Estimates for ideal, clean interfaces

| Formula | Functional | Remark | Work of separation [J m-2] |
|---|---|---|---|
| C2/m Lu2Si2O7(010) on Pn-3m Ag2O(110) | ML-r2SCAN+rVV10 | - | 1.85 |
| I4/mmm Gd2BiO2(101) on Fddd TiSi2(111) | ML-r2SCAN+rVV10 | - | 1.2 |
| P4/mmm CuAu(101) on P-3m1 SrMg2As2(0001) | ML-r2SCAN+rVV10 | this method failed a lab check: work of separation | 1.35 |
| Pm-3n W(100) on I-4 ZnAl2Se4(100) | ML-r2SCAN+rVV10 | this method failed a lab check: work of separation | 1.72 |
| P63/mmc Ti3SiC2(0001) on P42/mnm IrO2(100) | ML-r2SCAN+rVV10 | - | 5.85 |
| Fm-3m TiC(100) on P-3m1 Ge2Sb2Te5(0001) | ML-r2SCAN+rVV10 | this method failed a lab check: work of separation | 0.44 |
| Pm-3m HfIr3(100) on P63/mmc MnTe(10-12) | ML-r2SCAN+rVV10 | this method failed a lab check: work of separation | 2.84 |
| Fm-3m ZrC(100) on Immm Na2PtO2(001) | ML-r2SCAN+rVV10 | this method failed a lab check: work of separation | 0.64 |
| P-3m1 CaCd2As2(10-11) on P-3m1 CaMg2As2(10-11) | ML-r2SCAN+rVV10 | - | 1.31 |
| I4/mmm WSi2(101) on Fm-3m Ag(100) | ML-r2SCAN+rVV10 | - | 2.31 |
| P21/m Ta2Se3(10-1) on Pm-3m ThTe(110) | ML-r2SCAN+rVV10 | - | 1.22 |
| Fm-3m Pd(111) on I41/amd Zr9S2(001) | ML-r2SCAN+rVV10 | - | 4.92 |
| P-3m1 Sc2C(0001) on Fm-3m Mg2Ge(111) | ML-r2SCAN+rVV10 | this method failed a lab check: work of separation | 1.42 |
| Pm-3n Mo3Ge(100) on F-43m ZnS(100) | ML-r2SCAN+rVV10 | this method failed a lab check: work of separation | 2.04 |
| Fd-3m YPt2(100) on Pa-3 PdAs2(100) | ML-r2SCAN+rVV10 | - | 2.42 |
| P4/mmm BaNb4O6(001) on Cmcm InBr(010) | ML-r2SCAN+rVV10 | this method failed a lab check: work of separation | 0.62 |